Estimated by a model fitted to DFT

Zn(0001) coating on BN(0001) (layered boron nitride structure)
functional: ML-r²SCAN+rVV10
remark: this method failed its lab check
work of interfacial separation per unit area: 0.3 J/m^2

Fm-3m Al(110) on Pbam PbZrO3(001)
functional: ML-r²SCAN+rVV10
remark: this method failed a lab check: work of separation
interface separation energy: 1.4 J/m^2

film of tetragonal MnAl(001) on cubic GaP(100)
functional: ML-r²SCAN+rVV10
remark: this method failed a lab check: work of separation
interface separation energy: 2.7 J/m^2

film of tetragonal CuAl$_2$(110) on tetragonal MgSiAs$_2$(001)
functional: ML-r²SCAN+rVV10
remark: this method failed a lab check: work of separation
interface separation energy: 1.5 J/m^2

film of rhombohedral Ni$_3$C(01-12) on tetragonal Fe$_2$B(101)
functional: ML-r²SCAN+rVV10
interface separation energy: 4.1 J/m^2

film of rhombohedral Sb(0001) on chalcopyrite-type CuPN$_2$(100)
functional: ML-r²SCAN+rVV10
remark: this method failed a lab check: work of separation
interface separation energy: 1.3 J/m^2

film of tetragonal FeNi(001) on cubic ZrN(100)
functional: ML-r²SCAN+rVV10
interface separation energy: 2.6 J/m^2

cadmium cyanamide (01-12) (R-3m)/barium hexafluorostannate (11-20) (R-3) interface
functional: ML-r²SCAN+rVV10
interface separation energy: 0.5 J/m^2

film of rhombohedral PdCoO$_2$(0001) on tetragonal Nb$_5$Si$_3$(101)
functional: ML-r²SCAN+rVV10
interface separation energy: 5.3 J/m^2

film of hexagonal Sr(0001) on cubic Laves phase HfMo$_2$(110)
functional: ML-r²SCAN+rVV10
interface separation energy: 2 J/m^2

film of orthorhombic TaNi$_3$(010) on tetragonal NbPd$_3$(112)
functional: ML-r²SCAN+rVV10
interface separation energy: 4.2 J/m^2

film of cubic CoAl(110) on rhombohedral Sb(01-15)
functional: ML-r²SCAN+rVV10
interface separation energy: 1.9 J/m^2

film of hexagonal Co(10-10) on tetragonal Ta$_2$Si(211)
functional: ML-r²SCAN+rVV10
interface separation energy: 4.8 J/m^2

film of cubic Laves phase HfMo$_2$(110) on monoclinic Lu$_2$WO$_6$(101)
functional: ML-r²SCAN+rVV10
remark: this method failed a lab check: work of separation
interface separation energy: 2.8 J/m^2

film of rock-salt KF(100) on rhombohedral MgTiO$_3$(01-12)
functional: ML-r²SCAN+rVV10
interface separation energy: 1.2 J/m^2

film of orthorhombic CoB(001) on orthorhombic InVO$_4$(011)
functional: ML-r²SCAN+rVV10
remark: this method failed a lab check: work of separation
interface separation energy: 1.9 J/m^2